Output of a DFT surrogate for known or invented materials (not calculations).

crystal  functional  remark  result
film of La2Hf2O7(110) on TiS2(0001)  ML-r²SCAN+rVV10 with HSE06 band edges  -  VBO (film relative to the substrate) -0.85 eV
amorphous Ni78Fe16Ca6  ML-r2SCAN meta-GGA  a learned potential made the glass  mass density 7.94 g/cm^3